Estimates from a network trained on simulations for materials that may not exist (not first-principles results)

ML-r2SCAN predicts that the (0 1 0) surface plane of monoclinic Al1 O4 V1 (P2/c, no. 13) (from the bulk band edges) has an IP of 8.01 eV.
ML-r2SCAN+rVV10 gives the (01-12) surface plane of trigonal As2 Ba1 Sr2 (P-3m1, no. 164) (from the bulk band edges) an IP of 3.45 eV.
ML-r2SCAN+rVV10 gives the (11-20) surface plane of rhombohedral Cu1 In1 La1 S4 Sc1 (R3m, no. 160) (from the bulk band edges) an IP of 4.49 eV.
ML-r2SCAN+rVV10 predicts that the (0 1 0) surface plane of orthorhombic Au1 Cs1 Se3 Zr1 (Cmcm, no. 63) (from the bulk band edges) has an IP of 1.95 eV.